Approximate values from a learned model (not first-principles results).

## cubic europium trifluoride (EuF₃) [Pm3̄m, #221]
ML-r2SCAN results
refraction index: 1.55

## cubic Ca₆Sn₂AsF [Fm3̄m, #225]
ML-r2SCAN results
refraction index: 3.8

## triclinic Mg₄SiSn₂GeP₈ [P1̄, #2]
ML-r2SCAN and r2SCAN+rVV10 results
refraction index: 2.9

## monoclinic BaLaCoZrO₆ [P2₁, #4]
ML-r2SCAN, of the electrons alone, at long wavelengths results
refraction index: 2.4